Estimated by a model fitted to DFT

When trigonal MgCl2 (0001) deposited on tetragonal BaHCl (001) is calculated with ML-predicted r²SCAN+rVV10, the work of separation (WoS) is 0.2 J/m2.
When monoclinic Ni3Sn4 (20-1) deposited on trigonal MgI2 (0001) is calculated with ML-predicted r²SCAN+rVV10 (remark: this method failed a lab check: work of separation), the work of separation (WoS) is 0.3 J/m2.
When Pnma YScO3(100) on P4/nmm BiOF(001) is calculated with ML-predicted r²SCAN+rVV10, the work of separation (WoS) is 1.1 J/m2.
We ran ML-predicted r²SCAN+rVV10 on the V2C (110) (ζ-Fe2N type)/Ir (111) interface (remark: this method has passed no lab check, and failed one on pairs that react) and found that its interfacial cleavage energy is 5.3 J/m2.
We ran ML-predicted r²SCAN+rVV10 on Fm-3m Rh(111) on Pnma YAlO3(110) (remark: this method failed a lab check: work of separation) and found that its work of separation (WoS) is 1.4 J/m2.
We ran ML-predicted r²SCAN+rVV10 on tetragonal Pd4S (100) deposited on hexagonal Zr (10-11) and found that its work of separation (WoS) is 4.8 J/m2.
When Pa-3 PdAs2(100) on Fm-3m HgF2(100) is calculated with ML-predicted r²SCAN+rVV10 (remark: this method failed a lab check: work of separation), the work of separation (WoS) is 1.6 J/m2.
When P63/mmc Ta2AlC(0001) on Fddd RuAl2(001) is calculated with ML-predicted r²SCAN+rVV10 (remark: this method failed a lab check: work of separation), the work of separation (WoS) is 4.7 J/m2.
When tetragonal SrNb4O6 (001) deposited on cubic TmIn3 (100) is calculated with ML-predicted r²SCAN+rVV10, the work of separation (WoS) is 1.3 J/m2.
We ran ML-predicted r²SCAN+rVV10 on cubic NbO (100) deposited on cubic ThTe (100) and found that its work of separation (WoS) is 3 J/m2.
When Sr(111) on SrO(110) (rock salt structure) is calculated with ML-predicted r²SCAN+rVV10 (remark: this method failed a lab check: a work of adhesion's change between two substrates), the interfacial cleavage energy is 1.1 J/m2.
When GaSe (0001) (P63/mmc) deposited on rhombohedral YI3 (0001) is calculated with ML-predicted r²SCAN+rVV10, the work of separation (WoS) is 0.2 J/m2.